# ML estimates for known or invented materials

compound  symmetry  case  theory  remark  result
Sn₃O₅Te  P2₁, monoclinic  (100) face  ML-r2SCAN  -  adsorption energy of H by r2SCAN -0.24 eV
amorphous Ga13Ge16Se32Te39  -  -  ML-r2SCAN  a learned potential made the glass  static dielectric constant 17.4
interface between a-P₀.₆Zn₀.₄O₁.₆₃N₀.₁₈ and single-layer MoS₂  -  -  ML-r2SCAN with hybrid band edges  a learned potential made the glass; this method failed a lab check  electron barrier 2.33 eV
Ce3Ni2B2N3  I4/mmm  (213) surface  ML-r2SCAN  -  surface energy 1.47 J/m²